# Estimates from a network trained on simulations

ML-GGA-PBEsol run on monoclinic Mo4WNbHgY9O32 (space group P2) finished: shear modulus = 49 GPa